amorphous (Zr₀.₆₂Ge₀.₃₁Hf₀.₀₇)O₂; ML-r²SCAN+rVV10 (remark: a learned potential made the glass); E-modulus: 117 GPa
La₂CdCrO₆ (Ibam); ML-r²SCAN+U; CBM effective mass: 8.6 m_0
Nb₃C₂Sb (P6₃/mmc); ML-DFT-r2SCAN; modulus of elasticity in shear: 81 GPa
LiGaO₂(010) (β-NaFeO2 structure) with a Ni(001) overlayer; ML-r²SCAN+rVV10 with HSE06 band edges; electron injection barrier: 1.61 eV
Ca (Im-3m), dilute Cu solute; ML-DFT-r2SCAN; heat of solution with respect to the pure elemental solute: 0.72 eV
SrMg₃O₄ (Pm3̄n); ML-DFT-r2SCAN; enthalpy of formation: -2.75 eV per atom
HfGeO₄(001) (scheelite structure) with a Rh(111) overlayer; ML-r²SCAN+rVV10 (remark: this method failed a lab check); work of separation: 1.35 J/m^2
body-centered cubic Ta, dilute solid solution of aluminum; ML-DFT-r2SCAN; heat of solution with respect to the pure elemental solute: -0.41 eV